## AgSc(MoO<sub>4</sub>)<sub>2</sub> (C2/m)
ML-HSE06 hybrid DFT results
electronic permittivity: 3.94

## KNaTeO3 (P-3)
ML-r2SCAN meta-GGA results
electronic permittivity by r2SCAN: 2.78

## Y<sub>3</sub>Sc<sub>3</sub>S<sub>3</sub>N<sub>2</sub>O<sub>3</sub> (P2<sub>1</sub>)
ML-r2SCAN meta-GGA results
electronic permittivity: 5.98

## Ba<sub>9</sub>GeSb<sub>6</sub>As<sub>2</sub> (I-4)
ML-HSE06 hybrid DFT results
electronic permittivity: 9.5

## KW<sub>2</sub>As<sub>3</sub>O<sub>14</sub> (Pbcn)
ML-r2SCAN meta-GGA results
electronic permittivity by r2SCAN: 3.29

## HfP<sub>2</sub>S<sub>6</sub> (Fdd2)
ML-r2SCAN and r2SCAN+rVV10 results
electronic permittivity: 4.78

## La5Y11Nb6O39 (P1)
ML-r2SCAN and HSE06 results
electronic permittivity: 4.22

## CoCrP<sub>2</sub>O<sub>7</sub> (P1)
ML-HSE06 hybrid DFT results
electronic permittivity: 3.11

## CeCs2I6 (Fm-3m, #225)
ML-HSE06 hybrid DFT results
electronic permittivity: 4.03

## MgAlRhO<sub>4</sub> (P1)
ML-HSE06 hybrid DFT results
electronic permittivity: 4.15

## C<sub>18</sub>H<sub>14</sub>N<sub>4</sub> (P-1)
ML-r2SCAN meta-GGA results
electronic permittivity: 3.18

## KNbCl<sub>6</sub> (C2/c)
ML-HSE06 hybrid DFT results
electronic permittivity: 3.48

## LaHfNbO6 (P312)
ML-r2SCAN meta-GGA results
electronic permittivity: 4.36

## Ca<sub>2</sub>ZnCdS<sub>4</sub> (I-42m)
ML-r2SCAN meta-GGA results
electronic permittivity by r2SCAN: 4.44

## Al<sub>2</sub>Ge<sub>11</sub>Te<sub>2</sub>Se<sub>3</sub>S<sub>6</sub> (P2<sub>1</sub>/c)
ML-r2SCANh results
electronic permittivity: 9.6

## C<sub>11</sub>H<sub>11</sub>IN<sub>2</sub>O<sub>2</sub> (P-1)
ML-HSE06 hybrid DFT results
electronic permittivity: 3.10